Machine-learning estimates, not calculations

Task: estimate the surrogate HSE result for an In_{C}-Ti_{Si} pair in 3C-SiC.
Answer: binding energy (positive if they attract) (In_C(+1) + Ti_Si(0) → In_C–Ti_Si(+1)) 0.8 eV